Ti2Cu7Al3 in Immm; ML-r²SCAN; resistivity ρ at 300 K: 34.8 uOhm cm
CuAl2Sn2As5 in C2, temperature: 300; ML-r²SCAN; direction-averaged phonon thermal conductivity of the isotopically pure crystal at 300 K from the Boltzmann transport equation with r2SCAN: 15.6 W/m-K
K2H10C11O2 in P-1; ML-r2SCAN+rVV10; hole effective mass mp*: 8.5 m₀
a-Ge0.73Sc0.27O1.45N0.28; ML-r²SCAN (remark: a learned potential made the glass); estimated bandgap energy with band tails included: 3.05 eV
a-Be0.9Hf0.1O1.1 in contact with GaN; ML-r2SCAN with hybrid band edges (remark: a learned potential made the glass; this method failed a lab check); conduction band offset (Be0.9Hf0.1O1.1 relative to GaN): 2.84 eV
CaIn2Te3 in P-3m1; ML-r2SCAN+rVV10; estimated VBM–CBM gap: 0.00 eV
ScPd5Te(113) slab in P4/mmm; ML-RPBE; ΔE_H (RPBE): -0.48 eV
Fe on a β-Ga2O3 (-201) substrate; ML-r²SCAN; specific interfacial energy: 3.32 J m⁻²